Estimated by a model fitted to DFT

A complex of an Y atom occupying a Hf site and a Cr interstitial in Hf0.5Zr0.5O2 in hafnia's polar orthorhombic form, with Hf and Zr in alternate (001) planes was studied in ML-HSE06, where its binding energy (positive if they attract) (between neutral defects) equals 3.52 eV.
Within ML-estimated HSE06, F in place of one O atom paired with substitutional I on the O sublattice in bixbyite Sc2O3 is found to have a pair binding energy at total charge 0 of 0.98 eV.